ML-r2SCAN predicts that rhombohedral Be7LuS16 (space group R-3) has a shear modulus μ of 33.3 GPa. ML-r2SCAN+rVV10 with HSE06 band edges gives a film of zirconium nitride (100) [Fm-3m] on lithium chloride (100) [Fm-3m], coincidence cell 2 (remark: this method failed a lab check) an n-type SBH of 2.20 eV.